Estimated by a model fitted to DFT

| Compound | Theory | Remark | Work of separation [J/m²] |
|---|---|---|---|
| Ga2AsP(100) [zincblende (110)] covered by Mo2N(001) | ML-r²SCAN+rVV10 | this method failed a lab check: work of separation | 1.85 |